Estimates, from a fitted model

# ML-estimated Debye temperature θ_D [K]
Ba0.95Pd0.05F2 is 274
SrAl₀.₈₁Ga₀.₁₉Ge is 275
aluminium monoselenide (AlSe) is 243
Cs₂Mg(SeO₄)₂·2H₂O is 260
TlW2O6 is 292
LuCuBi₂ is 153
ScNi₂GeP is 393
LaAl₀.₈Ni₄.₂ is 365
Fe₀.₉Co₀.₁S₂ is 577
LaPtB₃ is 428
P21/m MnPd2Te2 is 174
PtNbP is 318
Mg2W is 322
LaTePt2 is 174
LuSi2Ni5 is 399
ZrAlPd is 323